Learned estimates of DFT results for known or invented materials (not simulated directly).

Task: estimate the ML-r2SCAN result for a ZrC/Si(110) stack, with segregated Li.
Answer: interface energy 0.7 J/m²

Q: What does ML-r2SCAN give for Ca3InAg6SnAsPd (space group Cmmm)?
A: The bulk modulus is 68 GPa.

Q: What does ML-r2SCAN give for rhombohedral Ca₈PdN₄ (space group R3̄m)?
A: The resistivity at 300 K is 44 μΩ cm.

Task: estimate the ML-r2SCAN result for a dilute Nb impurity in hexagonal elemental ruthenium (space group P6₃/mmc).
Answer: heat of solution from its element -0.6 eV

Task: estimate the ML-HSE06 result for the neutral O vacancy in monoclinic Pb₄W₃TeO₁₆ (space group C2) (under oxygen-rich conditions).
Answer: formation energy 2.1 eV

Task: estimate the ML-r2SCAN result for orthorhombic Nb₂Co₂Cu (space group Immm).
Answer: formation energy 0.0 eV per atom

Task: estimate the ML-r²SCAN+rVV10 result for the (11-20) surface of FrDy3Sc6Bi5 (space group P-6m2).
Answer: surface energy 0.9 J/m²

Task: estimate the ML-r²SCAN with HSE06 band edges result for a W-for-Nb substitution in monoclinic niobia (space group C2/c) (remark: further charges may be stable).
Answer: transition level above valence band (+1/0) 3.6 eV